# Learned estimates of DFT results (not simulated directly)

At the ML-r2SCAN+rVV10 with HSE06 band edges level, Nb(110) on LiGaO2(010) (β-NaFeO2 structure) shows an electron barrier of 0.90 eV.